Estimates for ideal, clean interfaces

When an Al$_{3}$Sc(111) coating on rock salt-type zirconium nitride (001) is calculated with estimated r2SCAN+rVV10 (remark: this method has passed no lab check, and failed one on pairs that react), the separation work is 1.83 J m⁻².
When protactinium(110) deposited on YbHg(111) is calculated with estimated r2SCAN+rVV10, the ideal work of separation (W$_{sep}$) is 2.33 J m⁻².
We ran estimated r2SCAN+rVV10 on Na$_{3}$OCl(100) deposited on manganese dioxide (100) and found that its ideal work of separation (W$_{sep}$) is 1.45 J m⁻².
We ran estimated r2SCAN+rVV10 on P4/mmm NbIr(101) on I4/mcm Mo2B(101) and found that its ideal work of separation (W$_{sep}$) is 4.7 J m⁻².
When CuAu(001) deposited on aluminum(100) is calculated with estimated r2SCAN+rVV10, the ideal work of separation (W$_{sep}$) is 3.83 J m⁻².
We ran estimated r2SCAN+rVV10 on yttrium dodecaboride (111) deposited on Pt$_{2}$B(0001) and found that its ideal work of separation (W$_{sep}$) is 3.97 J m⁻².
When AlO$_{2}$H(100) deposited on KSmS$_{2}$(10$\bar{1}$4) is calculated with estimated r2SCAN+rVV10, the ideal work of separation (W$_{sep}$) is 0.52 J m⁻².
We ran estimated r2SCAN+rVV10 on hexagonal cobalt(0001) deposited on YGe$_{3}$(001) and found that its ideal work of separation (W$_{sep}$) is 2.91 J m⁻².
When a ruthenium(0001) coating on rock salt-type lithium fluoride (110) is calculated with estimated r2SCAN+rVV10 (remark: this method failed a lab check: a work of adhesion's change between two substrates), the separation work is 0.68 J m⁻².
We ran estimated r2SCAN+rVV10 on copper(110) deposited on ZrNi$_{3}$(10$\bar{1}$0) and found that its ideal work of separation (W$_{sep}$) is 3.72 J m⁻².
When K$_{2}$MgH$_{4}$(001) deposited on platinum diphosphide (100) is calculated with estimated r2SCAN+rVV10, the ideal work of separation (W$_{sep}$) is 0.57 J m⁻².
We ran estimated r2SCAN+rVV10 on thallium(10$\bar{1}$0) deposited on ScPt(110) and found that its ideal work of separation (W$_{sep}$) is 1.4 J m⁻².
We ran estimated r2SCAN+rVV10 on NdCd(100) deposited on thorium oxytelluride (001) (remark: this method failed a lab check: work of separation) and found that its ideal work of separation (W$_{sep}$) is 1.26 J m⁻².
We ran estimated r2SCAN+rVV10 on pentatitanium trisilicide (10$\bar{1}$1) deposited on lanthanum gallate (001) (remark: this method failed a lab check: work of separation) and found that its ideal work of separation (W$_{sep}$) is 2.3 J m⁻².
We ran estimated r2SCAN+rVV10 on a tantalum(110) coating on rock salt-type strontium oxide (110) (remark: this method failed a lab check: a work of adhesion's change between two substrates) and found that its separation work is 2.26 J m⁻².
We ran estimated r2SCAN+rVV10 on Mo$_{2}$GaC(0001) deposited on palladium monosilicide (101) and found that its ideal work of separation (W$_{sep}$) is 4.05 J m⁻².
When calcium fluoride (111) deposited on sodium lutetium sulfide (10$\bar{1}$4) is calculated with estimated r2SCAN+rVV10, the ideal work of separation (W$_{sep}$) is 0.54 J m⁻².
When an iridium(001) coating on germanium dioxide (100) (rutile type) is calculated with estimated r2SCAN+rVV10 (remark: this method failed a lab check: a work of adhesion's change between two substrates), the separation work is 1.4 J m⁻².
We ran estimated r2SCAN+rVV10 on magnesium stannide (110) deposited on cadmium tin phosphide (110) and found that its ideal work of separation (W$_{sep}$) is 1.15 J m⁻².
We ran estimated r2SCAN+rVV10 on TlErS$_{2}$(0001) deposited on platinum(II) sulfide (100) and found that its ideal work of separation (W$_{sep}$) is 0.81 J m⁻².
When copper(111) deposited on nickel(II) sulfide (11$\bar{2}$0) is calculated with estimated r2SCAN+rVV10, the ideal work of separation (W$_{sep}$) is 2.14 J m⁻².